hexagonal Ti2AlC(0001) grown on tetragonal MgSb2O6(101) was studied in ML-r2SCAN+rVV10, where its shortest distance across equals 1.92 Å.
Within ML-r2SCAN+rVV10, tetragonal HfSiS(001) grown on orthorhombic YSi(010) is found to have a shortest distance across of 2.78 Å.
Pm-3m ScPt(110) on Pm-3m MgAu(110) was studied in ML-r2SCAN+rVV10, where its shortest distance across equals 2.68 Å.
cubic Pt(110) grown on orthorhombic Ba3P4(010) was studied in ML-r2SCAN+rVV10, where its shortest distance across equals 2.24 Å.
Fm-3m LiBr(100) on Pbcm PbO(100) was studied in ML-r2SCAN+rVV10, where its shortest distance across equals 3.49 Å.
Within ML-r2SCAN+rVV10, cubic K2Se(110) grown on SnSe(010) (Cmcm) is found to have a shortest distance across of 2.80 Å.
cubic Mg2Si(110) grown on cubic HgF2(100) was studied in ML-r2SCAN+rVV10, where its shortest distance across equals 1.84 Å.
Within ML-r2SCAN+rVV10, tetragonal BaAu2O4(112) grown on tetragonal CuInTe2(001) is found to have a shortest distance across of 1.89 Å.
cubic Ca(111) grown on cubic BaF2(111) was studied in ML-r2SCAN+rVV10, where its shortest distance across equals 2.30 Å.
trigonal CaCd2P2(10-11) grown on cubic RbCaF3(110), fit 3 was studied in ML-r2SCAN+rVV10, where its shortest distance across equals 2.23 Å.
Within ML-r2SCAN+rVV10, tetragonal Ba2PbO4(112) grown on cubic Mo3Si(111) is found to have a shortest distance across of 1.82 Å.
Within ML-r2SCAN+rVV10, cubic BP(110) grown on cubic TiNiSn(100) is found to have a shortest distance across of 2.04 Å.
cubic LaRu2(111) grown on cubic MgO(100) was studied in ML-r2SCAN+rVV10, where its shortest distance across equals 2.29 Å.
Within ML-r2SCAN+rVV10, P-3m1 SnSe2(0001) on R-3m La2GeI2(0001) is found to have a shortest distance across of 3.72 Å.
Within ML-r2SCAN+rVV10, cubic Au(111) grown on trigonal CaSb2O6(10-12), fit 3 is found to have a shortest distance across of 2.26 Å.
orthorhombic Pb3O4(100) grown on orthorhombic LaLuO3(100) was studied in ML-r2SCAN+rVV10, where its shortest distance across equals 2.14 Å.
Cmcm VB(010) on Fm-3m TiN(100), fit 2 was studied in ML-r2SCAN+rVV10, where its shortest distance across equals 1.97 Å.
Within ML-r2SCAN+rVV10, rhombohedral GeTe(11-20) grown on hexagonal NiAs(10-10) is found to have a shortest distance across of 2.52 Å.
Within ML-r2SCAN+rVV10, P4/mmm CoPt(100) on C2/c YNbO4(010) is found to have a shortest distance across of 1.98 Å.
Within ML-r2SCAN+rVV10, P4/mmm CuAu(001) on P3221 SiO2(10-10) is found to have a shortest distance across of 1.88 Å.
Within ML-r2SCAN+rVV10, cubic ThO2(111) grown on monoclinic BaBiO3(001) is found to have a shortest distance across of 2.33 Å.
tetragonal Fe2B(101) grown on hexagonal WSe2(0001), fit 2 was studied in ML-r2SCAN+rVV10, where its shortest distance across equals 2.46 Å.
Within ML-r2SCAN+rVV10, cubic CuAu3(111) grown on trigonal PdTe2(0001) is found to have a shortest distance across of 2.62 Å.
Within ML-r2SCAN+rVV10, cubic VIr3(100) grown on cubic ZnAl2O4(110), fit 4 is found to have a shortest distance across of 1.85 Å.